Machine-learning estimates, not calculations

Task: estimate the estimated HSE06 result for interstitial W diffusion in zinc-blende aluminium arsenide (q = +2).
Answer: migration barrier 1.56 eV

Task: estimate the estimated HSE06 result for an In–F defect pair (In$_\text{Zr}$–F$_\text{i}$) in monoclinic zirconium oxide [P2$_1$/c, No. 14].
Answer: pairing energy (positive means attraction) for E$_F$ at the CBM -0.02 eV